These calculated values have been blurred a little, so none is exact

approximate HSE06 gives the V_O-V_O pair in α-Al2O3 (R-3c) (remark: v_O–v_O(-4) may not be converged; the host may rearrange around v_O–v_O(-4)) a ε(-2/-4) above the valence band maximum of 8.07 eV. approximate HSE06 gives a nearest-neighbor pair of an O atom at an interstitial site and interstitial F in zinc-blende SiGe (an ordered alloy) (remark: F_i(+1) can rearrange into a lower defect; F_i can rearrange into a lower defect) an energy released by the reaction F_i(+1) + O_i(0) → F_i–O_i(+1) of 0.54 eV. approximate r2SCAN predicts that mobile interstitial Pd carrying total charge 0 in MoS2 (bulk 2H) has a migration barrier (within the (0 0 1) plane) of 0.91 eV. approximate HSE06 predicts that a single Si atom replacing Hf immediately neighbouring the V_Zr defect in HfZrO4 (Pc) (an ordered alloy) (remark: Si_Hf–v_Zr(0) can rearrange into a lower defect; the host may rearrange around Si_Hf–v_Zr(0); Si_Hf–v_Zr can rearrange into a lower defect; v_Zr(0) can rearrange into a lower defect; the host may rearrange around v_Zr(0); v_Zr can rearrange into a lower defect) has a binding energy of the 0 complex of 1.04 eV.